A fitted model's guesses for real and hypothetical materials (not first-principles results)

Mo3Zr2Ge (11-20) surface in P-62m; ML-DFT (r2SCAN); γ_surf 2.20 J m⁻²
BiLuO3/KNbO3 heterojunction, strained to NaTa0.25Nb0.75O3 (001); an ML model of a dielectric-dependent hybrid + SOC (remark: this method failed a lab check); VBO (BiLuO3 relative to KNbO3) 1.19 eV
Fe2O5V in P4_2/mnm; ML-r2SCAN+U; hole effective mass m_p* 10.0 m₀
Ta0.94Zr0.06Ox glass; ML-r2SCAN+rVV10 (remark: a learned potential made the glass); Young's modulus 94 GPa
Te0.45Se0.25Si0.2Pb0.1 glass; ML-r2SCAN+rVV10 (remark: a learned potential made the glass); Young's modulus 15.9 GPa
GeO (100) surface in P-1; ML-r2SCAN+rVV10; ionization potential (IP) 5.09 eV
Ag2MnSiAc4 in Pmn2_1, neutral vacant Si site (Va_{Si}), Si-rich; ML-DFT (r2SCAN); formation enthalpy 2.10 eV
K3La2YO6 in C2/m; ML-DFT (r2SCAN); CBM effective mass 0.84 m₀
NbBaO4 in P2/m; ML-r2SCAN and PBEsol+U; static ε_r 17.0
Li3La2BrCl8 in Fmm2; ML-r2SCANh; ΔE_f -2.46 eV per atom
YInO3/BaZrO3 on KNbO3(001); an ML model of a dielectric-dependent hybrid + SOC (remark: this method failed a lab check); CBO (BaZrO3 relative to YInO3) -0.12 eV
Ba0.91Ga0.09Ox glass; ML-DFT (r2SCAN) (remark: a learned potential made the glass); zero-frequency dielectric constant 17.7
SnZn2SiN4 in Pna2_1; ML-r2SCAN+rVV10; CBM effective mass 0.240 m₀
In0.3125Al0.6875As/GaSb heterojunction, strained to GaSb (001); ML-HSE06 + SOC (remark: this method failed a lab check); CBO (GaSb relative to In0.3125Al0.6875As) 0.13 eV
Y2Sr6Ba3O12 in P2_12_12; ML-hybrid DFT (HSE06); estimated E_g 4.48 eV
tetragonal AgInTe2(001)/cubic BaSnO3(110) junction; ML-r2SCAN+rVV10 with HSE06 band edges; VBO (AgInTe2 relative to BaSnO3) 2.66 eV
Pm-3m ThTe(110) on Fm-3m KCl(100), fit 2; ML-r2SCAN+rVV10 (remark: this method failed a lab check); interfacial work of separation 0.39 J m⁻²
In0.1875Al0.25Ga0.5625As/In0.125Ga0.875As0.25P0.75 heterojunction, strained to InP (110); ML-HSE06 + SOC (remark: this method failed a lab check); CBO (In0.125Ga0.875As0.25P0.75 relative to In0.1875Al0.25Ga0.5625As) 0.00 eV
Si0.55Al0.38Y0.07O1.78 glass; ML-DFT (r2SCAN) (remark: a learned potential made the glass); energy of formation (E_form) -3.04 eV per atom
amorphous Bi42Te28Y16W14 oxide; ML-r2SCAN+rVV10 (remark: a learned potential made the glass); density 6.91 g/cm³
cubic KZnF3(100)/tetragonal Ga2AsP(001) [zincblende (100)]; ML-r2SCAN+rVV10 (remark: this method failed a lab check); interfacial work of separation 1.05 J m⁻²
Mo5Si3/AlGaAs2(001) interface; ML-DFT (r2SCAN); interface energy 1.63 J m⁻²
tetragonal CaO2(001)/tetragonal Na2HgO2(001) junction; ML-r2SCAN+rVV10 with HSE06 band edges; VBO (CaO2 relative to Na2HgO2) -1.03 eV
Se0.58Te0.35As0.07 glass; ML-r2SCAN+rVV10 (remark: a learned potential made the glass); formation energy relative to the pure elements 0.09 eV per atom